LuRhAl in Pnma by ML-r2SCAN+rVV10 -> K_0 128 GPa